According to ML-r2SCAN, a neutral sulfur-site vacancy in ordered In₀.₅Ga₀.₅S [I4̄2d, No. 122] (sulfur chemical potential at its upper limit) has a ΔE_f of 2.6 eV.